Machine-learning estimates, not calculations

When the body-centered cubic W(111)/hexagonal TiB2(0001) interface is calculated with ML-estimated r2SCAN+rVV10, the work of interfacial separation is 5 J m-2. We ran ML-estimated r2SCAN+rVV10 on Ce(001) on ZrO2(111) (baddeleyite structure) (remark: this method failed a lab check: a work of adhesion's change between two substrates) and found that its work of separation (WoS) is 1.8 J m-2. We ran ML-estimated r2SCAN+rVV10 on the face-centered cubic Pd(111)/tetragonal MgH2(100) interface (remark: this method failed a lab check: work of separation) and found that its work of interfacial separation is 2.7 J m-2. When the orthorhombic Ag2BaSnSe4(010)/rhombohedral InSe(0001) interface is calculated with ML-estimated r2SCAN+rVV10, the work of interfacial separation is 0.2 J m-2. We ran ML-estimated r2SCAN+rVV10 on the tetragonal FePd(101)/orthorhombic Cu3AsS4(010) interface (remark: this method failed a lab check: work of separation) and found that its work of interfacial separation is 1.8 J m-2. When the tetragonal FePt(001)/cubic BaMoO3(100) interface is calculated with ML-estimated r2SCAN+rVV10, the work of interfacial separation is 2.9 J m-2. We ran ML-estimated r2SCAN+rVV10 on the PbFCl-type NdSF(001)/cubic RbF(100) interface and found that its work of interfacial separation is 0.4 J m-2. We ran ML-estimated r2SCAN+rVV10 on the TiSi2(111) (Fddd)/orthorhombic Ag2GeS3(110) interface (remark: this method failed a lab check: work of separation) and found that its work of interfacial separation is 1.3 J m-2. When the monoclinic Cu6Sn5(001)/orthorhombic YSi(001) interface is calculated with ML-estimated r2SCAN+rVV10, the work of interfacial separation is 2.1 J m-2. We ran ML-estimated r2SCAN+rVV10 on the MAX-phase Ti2GaN(0001)/cubic NiAl(110) interface and found that its work of interfacial separation is 4.4 J m-2. We ran ML-estimated r2SCAN+rVV10 on the rhombohedral BiAlO3(11-20)/wolframite-type InNbO4(110) interface and found that its work of interfacial separation is 2 J m-2. When I4/mmm HfH2(101) on C2/m Zn2V2O7(110) is calculated with ML-estimated r2SCAN+rVV10 (remark: this method failed a lab check: work of separation), the work of interfacial separation is 2 J m-2. We ran ML-estimated r2SCAN+rVV10 on the interface between Zr(0001) and orthorhombic perovskite-type NaTaO3(010) (remark: this method failed a lab check: a work of adhesion's change between two substrates) and found that its work of separation (WoS) is 1.4 J m-2. When the FeB-type TiB(101)/hexagonal TiB2(0001) interface is calculated with ML-estimated r2SCAN+rVV10, the work of interfacial separation is 6.6 J m-2. We ran ML-estimated r2SCAN+rVV10 on the tetragonal NbP(101)/tetragonal Sn(101) interface and found that its work of interfacial separation is 2 J m-2. We ran ML-estimated r2SCAN+rVV10 on Im-3m W(110) on Pm-3m AuZn(110) and found that its work of interfacial separation is 3.9 J m-2. We ran ML-estimated r2SCAN+rVV10 on the rhombohedral PdCoO2(01-12)/trigonal MgO2H2(0001) interface (remark: this method failed a lab check: work of separation) and found that its work of interfacial separation is 0.5 J m-2. We ran ML-estimated r2SCAN+rVV10 on Pm-3n Nb3Ge(111) on P63/mmc Mg(0001) and found that its work of interfacial separation is 2.1 J m-2. When the bct In(101)/anti-ThCr2Si2-type Gd2BiO2(101) interface is calculated with ML-estimated r2SCAN+rVV10, the work of interfacial separation is 0.8 J m-2. We ran ML-estimated r2SCAN+rVV10 on the interface between Ca(001) and Ta-terminated TaN(0001) (ε-TaN type) (remark: this method has passed no lab check, and failed one on pairs that react) and found that its work of separation (WoS) is 2.9 J m-2. We ran ML-estimated r2SCAN+rVV10 on the orthorhombic YGe(010)/trigonal Te(10-10) interface (remark: this method failed a lab check: work of separation) and found that its work of interfacial separation is 1.6 J m-2. When P6/mmm HfB2(0001) on I41/a CaWO4(101) is calculated with ML-estimated r2SCAN+rVV10 (remark: this method failed a lab check: work of separation), the work of interfacial separation is 1.6 J m-2. When P21/m ZrTe3(001) on R-3m Ba3V2O8(0001) is calculated with ML-estimated r2SCAN+rVV10 (remark: this method failed a lab check: work of separation), the work of interfacial separation is 0.3 J m-2. We ran ML-estimated r2SCAN+rVV10 on the tetragonal WSi2(110)/cubic ZnS(100) interface (remark: this method failed a lab check: work of separation) and found that its work of interfacial separation is 1.3 J m-2. When the cubic HfN(100)/rhombohedral RbLaS2(10-11) interface is calculated with ML-estimated r2SCAN+rVV10 (remark: this method failed a lab check: work of separation), the work of interfacial separation is 0.6 J m-2. We ran ML-estimated r2SCAN+rVV10 on the orthorhombic SiSe2(110)/orthorhombic AgCuS(110) interface and found that its work of interfacial separation is 0.4 J m-2. When the tetragonal CoPt(100)/cubic NaCl(100) interface is calculated with ML-estimated r2SCAN+rVV10 (remark: this method failed a lab check: work of separation), the work of interfacial separation is 0.6 J m-2. We ran ML-estimated r2SCAN+rVV10 on the tetragonal WO3(001)/trigonal CaSb2O6(10-12) interface and found that its work of interfacial separation is 0.7 J m-2. We ran ML-estimated r2SCAN+rVV10 on the cubic NiMnSb(110)/tetragonal Ti5Se4(100) interface and found that its work of interfacial separation is 1 J m-2. We ran ML-estimated r2SCAN+rVV10 on the tetragonal Nb5Te4(100)/D03 LaMg3(110) interface and found that its work of interfacial separation is 0.9 J m-2. We ran ML-estimated r2SCAN+rVV10 on the monoclinic Ta6S(10-1)/cubic TmAu(110) interface and found that its work of interfacial separation is 2.7 J m-2. We ran ML-estimated r2SCAN+rVV10 on Fm-3m ScN(100) on P63mc BeO(11-20) and found that its work of interfacial separation is 2.5 J m-2.